Learned estimates of DFT results for possibly hypothetical materials (not simulated directly):

Formula; Space group; Theory; Result
Rb2Mg(TeO3)2; R-3m; ML-r²SCAN; mh* along c 9 m_0
MgMoO4; Pnma, #62; ML-HSE; refractive index 1.7